Surrogate-model predictions for known or invented materials (not simulated directly):

ML-r2SCAN predicts that Li₂PaWO₆ (space group P1̄, No. 2) has an average phonon frequency of 340 cm-1.
ML-r2SCAN gives Y5NiSn3As6Ir6 (space group I4/mmm) an average phonon frequency of 144 cm-1.
ML-r2SCAN predicts that SrCa2ZnF8 (space group Pmma) has an average phonon frequency of 242 cm-1.
ML-r2SCAN+rVV10 predicts that Fr2CsK4BeSb3 (space group P21/m) has an average phonon frequency of 108 cm-1.
ML-r2SCAN gives Ba10Ag2H25Ir3 (space group P-3m1) an average phonon frequency of 616 cm-1.
ML-r2SCAN gives TmCuNb₂O₈ (space group P2/c, No. 13) an average phonon frequency of 370 cm-1.
ML-r2SCAN predicts that DyPtPb (space group P-62m) has an average phonon frequency of 90 cm-1.
ML-r2SCAN predicts that Sr₇Ca₂Sn₂W₂O₁₉ (space group I4/mmm, No. 139) has an average phonon frequency of 302 cm-1.